These notes report only estimates from a machine-learned model of what the named methods would give, not calculations or measurements. Some random noise has been added.

With exchange and correlation described by estimated HSE06 hybrid DFT, the pairing energy (positive if bound) for neutral pair from neutral constituents for interstitial Al next to interstitial F in zinc-blende SiGe (F-43m, an ordered alloy) is 1.5 eV.
Modelling the Pt_i defect attached to a dopant-vacancy complex of composition Sb4V in Ge with estimated HSE06 hybrid DFT, one finds that the neutral-interstitial binding energy is 2.0 eV.
Evaluating the dopant segregation energy (positive if the dopant prefers the semiconductor interior to every interface site) for an extra cobalt atom between lattice sites at an interface site in the Gd₃Si₅/Si(110) stack (remark: an idealized interface) with estimated r2SCAN meta-GGA gives -1.9 eV.
The segregation energy (best interface site versus semiconductor bulk, negative values favour pile-up) that estimated r2SCAN meta-GGA assigns to a substitutional phosphorus atom in the interfacial region of GdSi₂/Si(100) (remark: an idealized interface) is about -1.1 eV.
The value we adopt for the estimated HSE06 hybrid DFT complex binding energy (neutral pair from neutral constituents, isolated defects minus complex) of vanadium on the Sc site adjacent to La on the Sc site in cubic Sc<sub>2</sub>O<sub>3</sub> (Ia-3, cubic) is about 1.14 eV.
Next is carbon substituting for Si at the interface of Zn on Si(100) (remark: an idealized interface), where estimated r2SCAN meta-GGA puts the dopant segregation energy (best interface site relative to the semiconductor interior, negative if the interface is preferred) at -0.2 eV.
The estimated r2SCAN meta-GGA data give the segregation energy (negative when the best interface site is more stable than a site inside the semiconductor) for one platinum atom in an interstitial position where NiGe meets Si(111) (remark: an idealized interface) as -1.65 eV.
For substitutional beryllium at the interface that Si(110) forms with Zn (remark: an idealized interface), the minimum segregation energy (interface minus semiconductor interior, at the most favourable site) expected from estimated r2SCAN meta-GGA is about -1.5 eV.
The estimated HSE06 hybrid DFT data give the interstitial detachment energy (cost of moving the added interstitial far from the cluster, all species neutral) for the platinum interstitial held at a vacancy with four N on neighbouring lattice sites in diamond-cubic Ge (Fd-3m) as about 0.6 eV.
Turning to a Cd–Au defect pair (Cd_Ge–Au_i) in zinc blende Si0.5Ge0.5 (chemically ordered alloy), the estimated HSE06 hybrid DFT pairing energy for neutral pair from neutral constituents (energy cost of separating the pair) amounts to 1.3 eV.
For the segregation energy (minimum dopant energy over interface sites minus its energy within the semiconductor) of the Ni_i defect located at the SiGe₃(001)/a-ZrO₁.₇₁N₀.₁₉ boundary (remark: an idealized interface; a learned potential made the glass), estimated r2SCAN meta-GGA yields -0.8 eV.
System: Co_{C}-B_{C} in diamond (C); functional: estimated HSE06 hybrid DFT; binding energy E_b for neutral pair from neutral constituents (positive means attraction): about 2.15 eV.
For the Rh/Si(111) interface with antimony on a host lattice site (remark: an idealized interface), we find the estimated r2SCAN meta-GGA segregation energy (energy change on moving the dopant from inside the semiconductor to its most stable interface site) to be -1.1 eV.
The estimated HSE06 hybrid DFT defect-pair binding energy for a complex of a vacancy left by a missing W atom and one sulfur atom in place of a host Se atom at nearest-neighbour separation in ML WSe₂ (remark: all defects neutral) is about 0.72 eV.
